Learned estimates of DFT results for possibly hypothetical materials (not calculations):

Within ML-r2SCAN+rVV10 and r2SCAN, monoclinic LuAsS4 in P2_1/c is found to have an average ħω_LO of 28.7 meV.